Estimated by a model fitted to DFT

Q: What does ML-HSE06 give for a nearest-neighbor pair of a missing Al atom and substitutional Sn on the Al sublattice in wurtzite AlN [P63mc] (remark: shallow levels aren't counted)?
A: The 0/-1 level, VBM-referenced is 2.04 eV.

Task: estimate the ML-estimated HSE06 result for the 1NN complex of C at an interstitial site with the Sn_Hf substitutional defect in monoclinic HfO2.
Answer: energy released by the reaction Sn_Hf(0) + C_i(+4) → Sn_Hf–C_i(+4) 0.13 eV

Q: What does ML-estimated HSE06 give for Sn on La's site next to interstitial H in hexagonal La2O3 (remark: shallow levels aren't counted)?
A: The ε(+2/0) referenced to the valence band edge is 3.06 eV.

Q: What does ML-HSE06 give for a complex of substitutional N on the C site and a single Cl interstitial at nearest-neighbour separation in C [Fd-3m]?
A: The energy released by the reaction N_C(0) + Cl_i(-1) → N_C–Cl_i(-1) is 2.95 eV.

Q: What does ML-predicted HSE06 give for K at an In site paired with a Mo_In substitution in bixbyite In2O3?
A: The energy gain upon K_In(-2) + Mo_In(+2) → K_In–Mo_In(0) is 1.72 eV.

Q: What does ML-predicted HSE06 give for a single N atom replacing O directly beside Na substituting for Ti in anatase TiO2?
A: The complex binding energy for total charge -1 is 1.01 eV.

Q: What does estimated HSE06 give for an In_Zr substitution paired with substitutional sulfur on the oxygen sublattice in monoclinic ZrO2 [P21/c]?
A: The energy lowering upon pairing, In_Zr(-1) + S_O(+4) → In_Zr–S_O(+3) is 1.55 eV.

Task: estimate the ML-HSE06 result for a Na_i interstitial beside Zn at a Si site in α-quartz SiO2.
Answer: charge-conserving binding energy for Zn_Si(-1) + Na_i(+1) → Zn_Si–Na_i(0) 1.64 eV

Q: What does ML-r2SCAN give for Ti on the Be site paired with a Be vacancy with charge 0 in BeO [P63mc] (wurtzite)?
A: The rate-limiting migration barrier is 2.4 eV.

Q: What does ML-HSE06 give for an extra O atom between lattice sites with Sn on the Si sublattice as its nearest neighbour in 4H-SiC?
A: The equilibrium binding energy at the conduction band's bottom is 0.11 eV.

Q: What does ML-HSE06 give for Mn substituting for Cu as a nearest neighbour of interstitial Co in cuprite Cu2O (remark: shallow levels aren't counted)?
A: The ε(+2/+1) above the valence band maximum is 0.66 eV.

Task: estimate the estimated HSE06 result for C on O's site next to K on Hf's site in HfZrO4 [Pc] (an ordered alloy).
Answer: binding energy (positive if they attract) (between neutral defects) 7.15 eV